Estimates for ideal, clean interfaces

According to ML-estimated r2SCAN+rVV10, Ta<sub>2</sub>N (0001) covered by SrPd<sub>5</sub> (0001) has an interfacial work of separation of 5.7 J/m^2. According to ML-estimated r2SCAN+rVV10, InP (111)B covered by Zr<sub>5</sub>Al<sub>3</sub>C (0001) (remark: this method failed a lab check: work of separation) has an interfacial work of separation of 2.9 J/m^2. At the ML-estimated r2SCAN+rVV10 level, Si (100) covered by Ti<sub>3</sub>AlC (100) (remark: this method failed a lab check: work of separation) shows an interfacial work of separation of 2.7 J/m^2. At the ML-estimated r2SCAN+rVV10 level, LiBr (100) covered by Li (110) (remark: this method failed a lab check: work of separation) shows an interfacial work of separation of 0.3 J/m^2. At the ML-estimated r2SCAN+rVV10 level, CaUO<sub>4</sub> (01-12) covered by LaGa<sub>2</sub> (0001) (remark: this method failed a lab check: work of separation) shows an interfacial work of separation of 2.6 J/m^2. According to ML-estimated r2SCAN+rVV10, hexagonal La (0001) covered by Ta<sub>2</sub>C (0001) has an interfacial work of separation of 3 J/m^2. According to ML-estimated r2SCAN+rVV10, NbP (001) covered by TmAu (100) has an interfacial work of separation of 3.4 J/m^2. At the ML-estimated r2SCAN+rVV10 level, Fm-3m Au(100) on P-3m1 BaMg2P2(0001) (remark: this method failed a lab check: work of separation) shows an interfacial work of separation of 1.5 J/m^2.